# Machine-learning estimates (not simulated directly)

We ran ML-DFT (r2SCAN) on Cu₅In [C2/m, #12] and found that its interband ε2 (1.25 eV) is 3.14.
When Ba₄PtC [C2/m, #12] is calculated with ML-r2SCAN+rVV10, the interband ε2 (1.25 eV) is 10.3.